{"formula": "LaV₄Bi₆Te₃O₂₆", "sg": "P1", "xc": "ML-r²SCAN", "ΔE to next VB (same spin) [eV]": 0.372}
{"formula": "C₁₄H₁₁IN₂S", "sg": "P1̄", "xc": "ML-r2SCAN+rVV10", "predicted volume deformation potential of the band gap a_V [eV]": 0.93}